Estimated by a model fitted to DFT

zinc selenide, migration of the Pt interstitial, charge state +2
functional: surrogate HSE
migration barrier: 0.83 eV

BAs (F-43m), H migration by the interstitial mechanism, zinc-blende, charge +1
functional: ML-r²SCAN
migration barrier: 0.59 eV

zinc sulfide (F4̄3m), Zn-vacancy-assisted migration of Zn-site W, zinc-blende, charge state 0
functional: surrogate HSE
migration barrier: 2.07 eV

titanium dioxide (P4₂/mnm), migration of the Zr interstitial, rutile, charge state +2
functional: estimated r²SCAN
migration barrier: 1.71 eV

Rh (Fm-3m), Nb migration by the vacancy mechanism, fcc, on Rh's site, paired with a vacancy of Rh
functional: surrogate r²SCAN
migration barrier: 1.8 eV

silicon carbide (P6₃mc), C-vacancy-assisted migration of C-site Ta, 4H, charge state +2
functional: surrogate r²SCAN
migration barrier: 5.06 eV

zinc oxide, migration of the Ag interstitial, charge state +2
functional: estimated r²SCAN
migration barrier: 0.51 eV

Cu2O (Pn-3m), P migration by the interstitial mechanism, cuprite, charge -1
functional: ML-predicted r²SCAN
migration barrier: 0.8 eV

cadmium telluride, migration of the Mo interstitial, charge state +4
functional: surrogate r²SCAN
migration barrier: 1.31 eV

MgO (Fm-3m), Ar migration by the interstitial mechanism, rock-salt, charge -2
functional: ML-estimated r²SCAN
migration barrier: 1.33 eV

ordered In₀.₅Ga₀.₅As (P4̄m2), migration of the Li interstitial, ordered zinc-blende, charge state +1
functional: ML-predicted r²SCAN
migration barrier: 0.48 eV

alumina (R3̄c), O-vacancy-assisted migration of O-site Si, corundum, charge state -2
functional: ML-estimated r²SCAN
migration barrier: 5.01 eV

gallium antimonide, Ga-vacancy-assisted migration of Ga-site Ta, charge state -2
functional: ML-predicted HSE
migration barrier: 1.9 eV

tungsten disulfide (P6₃/mmc), migration of the Ta interstitial, bulk 2H, charge state -1
functional: ML-predicted HSE
migration barrier: 1.41 eV

tantalum nitride (P6̄m2), Ta-vacancy-assisted migration of Ta-site P, WC-type
functional: ML-predicted r²SCAN
migration barrier: 3.71 eV

Si2N2O (Cmc21), Ru migration by the interstitial mechanism, orthorhombic, charge +1
functional: ML-HSE
migration barrier: 0.66 eV

nickel monosilicide (Pnma), Ni-vacancy-assisted migration of Ni-site Cl, orthorhombic
functional: ML-r²SCAN
migration barrier: 2.18 eV

Y3Al5O12 (Ia-3d), C migration by the interstitial mechanism, garnet, charge -2
functional: surrogate HSE
migration barrier: 1.62 eV

molybdenum disulfide (P6₃/mmc), migration of the Ta interstitial, bulk 2H, charge state +2
functional: estimated r²SCAN
migration barrier: 1.53 eV

hafnium oxide (Pca2₁), migration of the W interstitial, polar orthorhombic, charge state +1
functional: ML-estimated HSE
migration barrier: 2.64 eV

yttrium oxide (Ia3̄), migration of the W interstitial, bixbyite, charge state +3
functional: ML-predicted r²SCAN
migration barrier: 2.16 eV

germanium dioxide (P3₁21), migration of the Pd interstitial, α-quartz, charge state +3
functional: ML-HSE
migration barrier: 0.76 eV

SnO2 (P42/mnm), Ag migration by the vacancy mechanism, rutile, on Sn's site, paired with a vacancy of Sn, charge -6
functional: estimated HSE
migration barrier: 2.06 eV

ordered Hf₀.₅Zr₀.₅O₂ (Pc), migration of the Fe interstitial, ordered ferroelectric, charge state 0
functional: ML-estimated HSE
migration barrier: 1.5 eV

silicon, Si-vacancy-assisted migration of Si-site Be, charge state -1
functional: surrogate r²SCAN
migration barrier: 1.67 eV

IGZO (P2/m), migration of the Ti interstitial, ordered crystalline, charge state +2
functional: estimated HSE
migration barrier: 1.13 eV

ZrSiO4 (I41/amd), Pt migration by the interstitial mechanism, zircon-type, charge 0
functional: ML-predicted r²SCAN
migration barrier: 0.6 eV

TiSi2 (Fddd), Au migration by the vacancy mechanism, C54, on Si's site, paired with a vacancy of Si
functional: ML-predicted r²SCAN
migration barrier: 1.47 eV

hafnium silicate (I4₁/amd), O-vacancy-assisted migration of O-site Cl, zircon-type, charge state -1
functional: ML-estimated r²SCAN
migration barrier: 4.41 eV

AlN (P63mc), Mg migration by the interstitial mechanism, wurtzite, charge 0
functional: surrogate r²SCAN
migration barrier: 1.2 eV

beryllium oxide (P6₃mc), O-vacancy-assisted migration of O-site Br, wurtzite, charge state +1
functional: ML-estimated HSE
migration barrier: 5.04 eV

germanium, migration of the Ni interstitial, charge state +1
functional: ML-predicted r²SCAN
migration barrier: 0.13 eV